Estimates, from a fitted model

# ML-estimated band-gap energy [eV]; ML-estimated formation enthalpy [eV/at.]
BaPb(PO4)2: 3.30 -2.4
KBi2Br7: 2.69 -1.0
ZrSe1.9S0.1: 1.11 -1.5
Sm1.85Ho0.15Ti2O7: 3.56 -3.6
Ba2CrCoO6 (Fm-3m, no. 225): 0.94 -2.4
Mg0.4Cu0.6O: 1.33 -1.7
La4Zn3O10: 3.90 -3.0
AlP0.9Sb0.1: 2.02 -0.73